Estimates from a network trained on simulations for materials that may not exist (not simulated directly)

| Formula | Space group | System | Method | Remark | Result |
|---|---|---|---|---|---|
| MnSi (manganese monosilicide) | Pm$\bar{3}$m, cubic | (210) surface plane | ML-DFT-r2SCAN | - | surface energy σ 1.38 J m⁻² |
| TmSc4Mn9Co2Si7 | #38 | - | ML-DFT-r2SCAN | - | plasma frequency 1.35 eV |
| CdMg$_3$Se$_4$ | Pmn2$_1$, orthorhombic | - | ML-DFT-HSE06 | - | estimated bandgap 3.17 eV |
| Ge18Si5 | I-43m | - | ML-DFT-r2SCAN | - | estimated bandgap 0.87 eV |
| interface between TiCu and AlGaN$_2$(0001) | - | - | ML-r2SCAN with HSE06 band edges | this method failed a lab check | n-type SBH 1.20 eV |
| (11$\bar{2}$0)-oriented ZnMgLi$_2$N$_2$ surface | R3m, rhombohedral | - | ML-DFT-r2SCAN | - | surface energy σ 1.29 J m⁻² |
| Co$_3$Nb$_2$Ti$_2$N$_5$ | P$\bar{3}$m1, trigonal | - | ML-DFT-r2SCAN | without LO-TO splitting | highest Γ-point phonon frequency 684 cm^-1 |
| amorphous B$_{0.79}$Y$_{0.14}$Al$_{0.07}$O$_{1.5}$ | - | - | ML-r2SCAN with HSE06's shift | a learned potential made the glass; this method failed a lab check | estimated optical gap E$_{opt}$ from Tauc extrapolation 7.00 eV |